Predictions of a model fitted to DFT for real and hypothetical materials (not first-principles results):

1. Ga₂Hg₂S₁₃Sc₅ [P3̄m1]: ML-r2SCAN+rVV10 r.m.s. Fermi speed 2.01 ×10⁵ m/s
2. AgSe₅ [P3m1]: ML-DFT-r2SCAN r.m.s. Fermi speed 4.14 ×10⁵ m/s
3. HfNi₃Sc [C2/m]: ML-DFT-r2SCAN r.m.s. Fermi speed 3.05 ×10⁵ m/s
4. RhRuScSi [Pmmm]: ML-DFT-r2SCAN r.m.s. Fermi speed 5.12 ×10⁵ m/s
5. Au₄CaMg₄ [P4₂/nmc]: ML-DFT-r2SCAN r.m.s. Fermi speed 7.72 ×10⁵ m/s
6. Al₄CdPd₁₅ [P4/mmm]: ML-DFT-r2SCAN r.m.s. Fermi speed 3.86 ×10⁵ m/s
7. GaRhTi₆ [Pm3̄]: ML-DFT-r2SCAN r.m.s. Fermi speed 1.89 ×10⁵ m/s
8. SrZn2Ga2 [I4/mmm]: ML-DFT-r2SCAN r.m.s. Fermi speed 9.4 ×10⁵ m/s
9. BCo₂Si₂Th₃Tl₃ [R3̄m]: ML-DFT-r2SCAN r.m.s. Fermi speed 3.30 ×10⁵ m/s
10. Al₄AuSi₃Sr₂ [R3]: ML-DFT-r2SCAN r.m.s. Fermi speed 6.50 ×10⁵ m/s
11. Ag₄PdPt₂ [R3̄m]: ML-DFT-r2SCAN r.m.s. Fermi speed 8.0 ×10⁵ m/s
12. GaPt₁₂Sn₃ [P4/mmm]: ML-DFT-r2SCAN r.m.s. Fermi speed 2.68 ×10⁵ m/s
13. Ca₂GaHf₂Rh₅ [P4/mbm]: ML-DFT-r2SCAN r.m.s. Fermi speed 4.78 ×10⁵ m/s
14. La4C2Br5 [Immm]: ML-r2SCAN+rVV10 r.m.s. Fermi speed 3.93 ×10⁵ m/s
15. C₂CdSb₄Se [P6̄m2]: ML-DFT-r2SCAN r.m.s. Fermi speed 6.48 ×10⁵ m/s
16. FeNi₂Pt₂ [I4mm]: ML-DFT-r2SCAN r.m.s. Fermi speed 4.77 ×10⁵ m/s
17. Sc3AgGa3Si2 [P3m1]: ML-DFT-r2SCAN r.m.s. Fermi speed 4.09 ×10⁵ m/s
18. ScC2 [C2/c]: ML-DFT-r2SCAN r.m.s. Fermi speed 6.27 ×10⁵ m/s
19. Ca₂PtRhZn [Imm2]: ML-DFT-r2SCAN r.m.s. Fermi speed 6.57 ×10⁵ m/s
20. Ni₃Se₄Te₂TlY [P3m1]: ML-DFT-r2SCAN r.m.s. Fermi speed 3.11 ×10⁵ m/s
21. YPd3 [Pmmn]: ML-DFT-r2SCAN r.m.s. Fermi speed 5.77 ×10⁵ m/s
22. Ti4Ni3Al2 [C2/m]: ML-DFT-r2SCAN r.m.s. Fermi speed 2.05 ×10⁵ m/s
23. Al₉Ca₆Nb₂Pa₃Rh₁₈ [P4̄m2]: ML-DFT-r2SCAN r.m.s. Fermi speed 2.82 ×10⁵ m/s
24. Ga₃Pd₄SrTeZn [Cm]: ML-DFT-r2SCAN r.m.s. Fermi speed 6.09 ×10⁵ m/s
25. HfInIrZr [R3m]: ML-DFT-r2SCAN r.m.s. Fermi speed 3.94 ×10⁵ m/s
26. B₃S₃Ta₂Ti₄ [C2/c]: ML-DFT-r2SCAN r.m.s. Fermi speed 4.11 ×10⁵ m/s
27. Ba8AgAu2B [P2/m]: ML-DFT-r2SCAN r.m.s. Fermi speed 2.37 ×10⁵ m/s
28. V2Os3Rh [P2/m]: ML-DFT-r2SCAN r.m.s. Fermi speed 3.71 ×10⁵ m/s
29. TiFe3Pd2Rh [P-421m]: ML-DFT-r2SCAN r.m.s. Fermi speed 3.39 ×10⁵ m/s
30. Ge₃W₄ [P4/nmm]: ML-DFT-r2SCAN r.m.s. Fermi speed 4.38 ×10⁵ m/s
31. AcCd₂Ga₆Mg₂Sc [Amm2]: ML-DFT-r2SCAN r.m.s. Fermi speed 6.21 ×10⁵ m/s
32. Ca₂Ga₇Sc [P4̄m2]: ML-DFT-r2SCAN r.m.s. Fermi speed 6.42 ×10⁵ m/s